Q: What does ML-r2SCAN give for trigonal TiTa$_{2}$WCrN$_{4}$C$_{3}$ [P3m1]?
A: The modulus of elasticity in shear is 179 GPa.

Q: What does ML-r2SCAN give for tetragonal KSrNbVO$_{6}$ [I4$_{1}$22]?
A: The modulus of elasticity in shear is 107 GPa.

Task: estimate the ML-r2SCAN+rVV10 result for LaIrIn4 [Cmcm].
Answer: modulus of elasticity in shear 36.4 GPa

Task: estimate the ML-r2SCAN result for TiV3N4 [Pm-3m].
Answer: modulus of elasticity in shear 181 GPa

Task: estimate the ML-r2SCAN+rVV10 result for monoclinic RbLiHPO$_{3}$ [C2].
Answer: modulus of elasticity in shear 16.7 GPa

Q: What does ML-r2SCAN+rVV10 give for monoclinic LiAgMo$_{6}$Se$_{6}$ [Cm]?
A: The modulus of elasticity in shear is 21.1 GPa.

Task: estimate the ML-r2SCAN result for tetragonal Dy$_{5}$Co$_{2}$Bi [I4/mcm].
Answer: modulus of elasticity in shear 22.7 GPa

Q: What does ML-r2SCAN give for cubic La$_{3}$Y$_{6}$Sc$_{2}$CuSi$_{12}$ [P$\bar{4}$3m]?
A: The modulus of elasticity in shear is 49 GPa.